{"formula": "Cu₅GaO₄", "sg": "P4/mmm, No. 123", "case": "(1 0 0) slab", "xc": "ML-DFT-r2SCAN", "work function [eV]": 5.02}
{"formula": "GaAu4", "sg": "R-3m", "case": "(01-18) surface", "xc": "ML-DFT-r2SCAN", "work function [eV]": 4.86}
{"formula": "Sr3Ru4Rh4", "sg": "I-43m", "case": "(100) surface", "xc": "ML-DFT-r2SCAN", "work function [eV]": 3.22}
{"formula": "PtCu2Ir5", "sg": "P4/mmm", "case": "(113) surface", "xc": "ML-DFT-r2SCAN", "work function [eV]": 5.31}